Estimated by a model fitted to DFT

Si, Ni interstitial defect next to a substitutional Ge dopant by ML-predicted HSE06 → binding energy (positive if they attract) (Fermi level at mid-gap) -0.07 eV
AlN, Y incorporated on the Al sublattice next to Mo incorporated on the Al sublattice by ML-predicted HSE06 → binding energy (positive if they attract) (Mo_Al(+2) + Y_Al(0) → Mo_Al–Y_Al(+2)) 0.12 eV
monoclinic HfO2, Cu interstitial defect next to a Hf vacancy by estimated HSE06 (remark: shallow levels aren't counted) → transition level above valence band (-2/-3) 3.59 eV
monoclinic Ga2O3, Na interstitial defect next to Sc incorporated on the Ga sublattice by ML-HSE06 → binding energy (positive if they attract) (between neutral defects) 0.07 eV
ordered Hf0.5Zr0.5O2 in Pc, No. 7, Na interstitial defect next to As incorporated on the Zr sublattice, chemically ordered alloy by ML-HSE06 (remark: shallow levels aren't counted) → transition level above valence band (0/-2) 4.49 eV
GaN, P incorporated on the N sublattice next to Na incorporated on the Ga sublattice by surrogate HSE06 → binding energy (positive if they attract) (Na_Ga(+1) + P_N(+1) → Na_Ga–P_N(+2)) 2.74 eV
cubic In2O3, Si incorporated on the In sublattice next to Ba incorporated on the In sublattice by ML-predicted HSE06 (remark: shallow levels aren't counted) → transition level above valence band (+2/+1) 0.4 eV
BN in F-43m, P on B's site next to Si on B's site by ML-HSE06 → binding energy (positive if they attract) (P_B(0) + Si_B(+1) → P_B–Si_B(+1)) 0.41 eV
monoclinic ZrO2 in P2_1/c, No. 14, Mn interstitial defect next to Ge incorporated on the Zr sublattice by ML-estimated HSE06 (remark: shallow levels aren't counted) → transition level above valence band (-2/-3) 5.03 eV
ZnO, Ni interstitial defect next to a Fe interstitial defect by ML-estimated HSE06 → binding energy (positive if they attract) (Fermi level at the valence band's top) -1.85 eV
cubic BAs in F-43m, No. 216, Li interstitial defect next to O incorporated on the As sublattice by estimated HSE06 → binding energy (positive if they attract) (O_As(-1) + Li_i(+1) → O_As–Li_i(0)) 1.5 eV
4H-SiC in P6_3mc, No. 186, N interstitial defect next to Cl incorporated on the C sublattice by estimated HSE06 → binding energy (positive if they attract) (Cl_C(+1) + N_i(-1) → Cl_C–N_i(0)) 1.77 eV
hafnon (HfSiO4), Mn interstitial defect next to a H interstitial defect by ML-estimated HSE06 (remark: shallow levels aren't counted) → transition level below conduction band (+3/+2) 4.78 eV
rhombohedral LaAlO3, Se incorporated on the O sublattice next to Na incorporated on the Al sublattice by ML-HSE06 → binding energy (positive if they attract) (Na_Al(0) + Se_O(+4) → Na_Al–Se_O(+4)) 2.56 eV
α-quartz SiO2 in P3221, Re on Si's site next to interstitial Cu by ML-HSE06 → binding energy (positive if they attract) (Re_Si(+2) + Cu_i(+1) → Re_Si–Cu_i(+3)) -1.28 eV
zinc-blende AlAs in F-43m, Be on Al's site next to interstitial Fe by ML-HSE06 → binding energy (positive if they attract) (Be_Al(-1) + Fe_i(+1) → Be_Al–Fe_i(0)) 0.68 eV